Values estimated by a neural network for known or invented materials:

Calculations on trigonal Br10Ca4GeInRbSi (P312, #149) with ML-r²SCAN+rVV10 yield a hole effective mass of 2.75 m0.
Calculations on tetragonal AsMnNTh (P4/nmm, #129) with ML-r2SCAN yield a hole effective mass of 0.65 m0.